Machine-learning estimates, not calculations

P-3m1 Ni2In3(01-11) on Ibam Ba2ZnAs2(010) by ML-r2SCAN+rVV10 (remark: this method failed a lab check: work of separation) => work of separation 0.9 J/m²
V(100) [Im-3m]/AlInP2(100) [P-4m2] [zincblende (110)] by ML-r2SCAN+rVV10 (remark: this method failed a lab check: work of separation) => work of separation 3.2 J/m²
R-3m Ca2AsI(0001) on P21/m PbTi3O7(001) by ML-r2SCAN+rVV10 => work of separation 0.3 J/m²
VB(010) [Cmcm]/ZnS(110) [F-43m] by ML-r2SCAN+rVV10 (remark: this method failed a lab check: work of separation) => work of separation 2.1 J/m²
HfW2(111) [Fd-3m]/SrN2O6(111) [Pa-3] by ML-r2SCAN+rVV10 (remark: this method failed a lab check: work of separation) => work of separation 5.2 J/m²
WB(001) [I4_1/amd]/SrAu2O4(112) [I4_1/a] by ML-r2SCAN+rVV10 (remark: this method failed a lab check: work of separation) => work of separation 3 J/m²
Cu3Au(111) on N-ended Ti3AlN(001) (antiperovskite structure) by ML-r2SCAN+rVV10 (remark: this method has passed no lab check, and failed one on pairs that react) => work of separation 2.7 J/m²
Fe4N(100) [Pm-3m]/Au(100) [Fm-3m] by ML-r2SCAN+rVV10 => work of separation 4 J/m²